Estimated by a model fitted to DFT

Formula & Functional & Remark & Work of separation [J/m2] \\
\hline
cubic LaMg₂ (111)/hexagonal MoS₂ (0001) stack & ML-r²SCAN+rVV10 & this method failed a lab check: work of separation & 1.27 \\
I4/mmm In(110) on Cmcm NiB(010) & ML-r²SCAN+rVV10 & - & 1.88 \\
tetragonal Ca₄As₂O (101)/trigonal CaI₂ (0001) stack & ML-r²SCAN+rVV10 & - & 0.27 \\
rhombohedral RbPrSe₂ (101̄1)/orthorhombic Ca₂GeO₄ (100) stack & ML-r²SCAN+rVV10 & - & 0.74 \\